Machine-learning estimates, not calculations

Q: What does surrogate HSE06 hybrid DFT give for diffusion of interstitial Mn in 4H-SiC (P6₃mc) (singly negative)?
A: The migration barrier is 2.21 eV.